* CuAg2Bi3Te6 (copper silver bismuth telluride) [P-1], (102) facet, from the bulk band edges: ML-r²SCAN+rVV10 E_vac − E_VBM 4.72 eV
* LiRaPO4 [P31c]: ML-HSE estimated band gap 6.19 eV
* Co [P6/mmm], dilute solid solution of silicon: ML-r²SCAN enthalpy of dissolution of the solute from its elemental form -0.98 eV
* Im-3m W(110) on I-42d MgSiAs2(100): ML-r²SCAN+rVV10 (remark: this method failed a lab check) interface separation energy 2.88 J/m2
* In27Te20Se53 glass (at.%): ML-r²SCAN with HSE06's shift (remark: a learned potential made the glass; this method failed a lab check) estimated E_g (Tauc) 1.03 eV
* LiGaO2 (010) (β-NaFeO2 structure)–V (110) interface: ML-r²SCAN+rVV10 (remark: this method failed a lab check) work of interfacial separation per unit area 2.72 J/m2
* Ba4YBi2TaO12 [R3]: ML-r²SCAN effective hole mass 1.78 m₀
* HoTi2Ni3GeS11 [Immm]: ML-r²SCAN+rVV10 modulus of rigidity 40.8 GPa
* Zn0.125Cd0.875Se0.875Te0.125/CdSe on InAs(110): ML-HSE06 + spin-orbit coupling (remark: this method failed a lab check) VBO (Zn0.125Cd0.875Se0.875Te0.125 − CdSe) 0.17 eV
* junction between InxGa1−xAs (x = 0.9375) and AlxGa1−xSb (x = 0.375) (substrate: GaSb(001)): ML-HSE06 + spin-orbit coupling (remark: this method failed a lab check) VBO (In0.9375Ga0.0625As − Al0.375Ga0.625Sb) -0.41 eV
* NiTe2/single-layer Sb2Te3 junction: ML-r²SCAN+rVV10 with HSE06 band edges (remark: this method failed a lab check) n-type Schottky barrier 0.04 eV
* Ca2YAgNBr5 [P3m1]: ML-HSE estimated band gap 3.49 eV